crystal & space group & case & method & heat of solution from its element [eV] \\
\hline
zinc metal & Fm$\bar{3}$m & dilute Cu solute & ML-r2SCAN & 0.06 \\
body-centered cubic columbium & - & dilute Al solute & ML-r2SCAN & -0.75 \\
palladium & Fm$\bar{3}$m & dilute Te solute & ML-r2SCAN & -0.84 \\
Ru & P63/mmc & dilute Rh solute & ML-r2SCAN & 0.04 \\
elemental selenium & Fm$\bar{3}$m & dilute La solute & ML-r2SCAN & -4.08 \\
face-centered cubic metallic rhodium & - & dilute La solute & ML-r2SCAN & 0.44 \\
hafnium metal & P6$_3$/mmc & dilute Mn solute & ML-r2SCAN & 0.42 \\
Sb & R-3m & dilute Sc solute & ML-r2SCAN+rVV10 & -0.68 \\
gold & Fm$\bar{3}$m & dilute Zn solute & ML-r2SCAN & -0.53 \\
bcc molybdenum & - & dilute La solute & ML-r2SCAN & 3.39 \\